Source of all values: a machine-learned model estimating the named method's output, not calculations or measurements. Some random noise has been added.

Within ML-estimated r2SCAN, the relaxed work of separation (impurity left on the energetically preferred surface) for the Ag(111)/rutile-type OsO2(101) boundary decorated with an amount of N equivalent to 0.62 ML (remark: not checked against measurements) comes to about 0.0 J/m².
Going by ML-estimated r2SCAN, the work of separation for V-ended V3Si(001) (A15 structure) coated with W(110), with an amount of O equivalent to 1/2 ML at the boundary (remark: not checked against measurements) should be 2.37 J/m².
Modelling NiAl(110) on Al-ended Ti2AlC(0001) (211 MAX structure) with 0.50 ML of Cl where the two meet (remark: not checked against measurements) with ML-estimated r2SCAN, one finds that the relaxed work of separation (cost per unit area of detaching the film, with the impurity on the more favourable face) is 0.02 J/m².
The ML-estimated r2SCAN+rVV10 result for the relaxed separation work of the Ir(111)/Ti-ended Ti5Si3(10-11) (Mn5Si3 structure) interface with 5.7 N atoms per square nanometre (remark: this method has passed no lab check, and failed one on pairs that react) is 3.5 J/m2.
The ML-estimated r2SCAN+rVV10 number for the relaxed separation work of Pb(111)/B-ended TaB2(0001) (aluminium diboride structure) with a sheet density of 6.7e14 B atoms per cm² between film and substrate (remark: this method has passed no lab check, and failed one on pairs that react) is about 1.06 J/m2.
Based on ML-estimated r2SCAN, the work of adhesion (energy per area to part the interface into relaxed surfaces, leaving the impurity where the energy is lower) for Pb(111) on Al-ended Ti2AlC(0001) (211 MAX structure) with S at 1.29 monolayer coverage between them (remark: not checked against measurements) is estimated at 0.4 J/m².
